4H-SiC (0001) contacted by NbB / ML-r²SCAN with HSE06 band edges (remark: this method failed a lab check) / n-SBH: 1.31 eV